Throughout this document, values are a machine-learned model's estimates of what the named functional would produce, not calculations or measurements. Some random noise has been added.

Our ML-r2SCAN estimate of the interfacial work of separation for Tl(0001) in contact with molybdenum disilicide-type MoSi2(001) across an interface containing 12.7 atoms of F per square nanometre (remark: not checked against measurements) is 0.1 J/m2.
The ML-HSE06 prediction for the capture energy (drop in energy on adding one neutral interstitial to the neutral cluster) of the vacancy-dopant cluster B3V in Ge (Fd-3m) after capturing an interstitial Cl atom is 4.3 eV.
The capture energy (drop in energy on adding one neutral interstitial to the neutral cluster) that ML-HSE06 assigns to the defect in germanium made by adding an extra Au atom between lattice sites to a vacancy whose nearest neighbours include two In is about 3.7 eV.
If you need the interfacial work of separation (both surfaces relaxed, impurity retained by the one that binds it more strongly) for the Au(111)-on-MoN-ended δ-MoN-type MoN(11-20) interface carrying Cl at 0.81 monolayer coverage (remark: not checked against measurements), ML-r2SCAN gives about 0.8 J/m².
Applied to an interface holding B impurities at 4.7e14 cm⁻² between Tl(0001) and TiC(001) (rock salt structure) (remark: this method has passed no lab check, and failed one on pairs that react), ML-r2SCAN+rVV10 gives the relaxed separation work as 1.34 J/m².
We report the ML-r2SCAN segregation energy (dopant energy at the best interface site minus that inside the semiconductor) for PdGa on Si(110) with Te substituting for Si at the interface (remark: an idealized interface) as -2.2 eV.
With exchange and correlation described by ML-HSE06, the neutral binding energy (referenced to the two isolated neutral defects, positive if pairing is favoured) for Ni on the Al sublattice as a nearest neighbour of interstitial Nb in α-Al2O3 is 4.81 eV.
In ML-HSE06, the pairing energy (isolated neutral defects minus neutral pair, positive if bound) associated with the Zr_Si substitutional defect next to one Nb atom in an interstitial position in SiGe is about 1.4 eV.
As for a pair of adjacent defects in Si2N2O (Cmc21) comprising a single Hf atom replacing N and the Pd_N substitutional defect, the neutral-state binding energy with ML-HSE06 comes out at 0.8 eV.
For Ta at an interstitial site where Bi (arsenic type) meets Si(001) (remark: an idealized interface), the segregation energy (negative when the best interface site is more stable than a site inside the semiconductor) at the ML-r2SCAN level of theory is about -0.82 eV.
ML-r2SCAN predicts the work of separation for V-ended V2AlC(0001) (211 MAX structure) covered first with H at an areal density of 13.9 nm^-2 and then with Sn(100) (remark: not checked against measurements) to be 0.15 J/m2.
Within ML-HSE06, the neutral-state binding energy for a pair of adjacent defects in La2O3 (P-3m1) comprising Re occupying one La site and an empty La lattice site comes to 1.7 eV.
For the binding energy (cost of moving the two defects far apart, all species neutral) for SiGe, ordered as zinc blende (the real alloy is random) containing one Li atom in an interstitial position and one W atom in an interstitial position as nearest neighbours, the ML-HSE06 value is 0.5 eV.
We report the ML-HSE06 binding energy (neutral pair relative to its separate neutral parts, positive if bound) for a single Pd atom replacing Ti as a nearest neighbour of a single Zr atom replacing Ti in tetragonal SrTiO3 as about 0.49 eV.
The ML-r2SCAN+rVV10 value of the relaxed work of separation (impurity left on the energetically preferred surface) for the Mg(0001)/FeB-type TiB(210) interface after the addition of B at 6.4 atoms per nm² (remark: this method has passed no lab check, and failed one on pairs that react) is 2.5 J/m².
Using ML-HSE06, we find that the complex binding energy (sum of the two neutral formation energies minus that of the neutral pair) for a pair of adjacent defects in germanium comprising a single vanadium interstitial and H on the Ge sublattice is 2.60 eV.
Next is Be on the Si sublattice placed at the Mo2C-on-SiGe(001) interface (remark: an idealized interface), where ML-r2SCAN puts the energy of segregation (dopant at the optimal interface site minus dopant in the semiconductor) at about -1.1 eV.
For the interfacial dopant segregation energy of a single Te atom replacing Si sitting between the PdTe film and the Si(111) surface (remark: an idealized interface), ML-r2SCAN yields -1.7 eV.
